Ni5Ga3 on Si (110) / ML-r2SCAN / specific interface energy γi: 0.22 J m-2
TiSiC4O12 in C2/m / ML-r2SCAN / formation enthalpy: -1.89 eV per atom
AlAs0.4375Sb0.5625/In0.25Al0.75As0.25Sb0.75, pseudomorphic on In0.125Al0.875Sb(001) / ML-HSE06 with spin–orbit coupling (remark: this method failed a lab check) / barrier height for holes going from the first layer to the second layer: -0.09 eV
Ba8AlGa3O12 in R3m / ML-HSE06 / estimated band gap Eg: 2.82 eV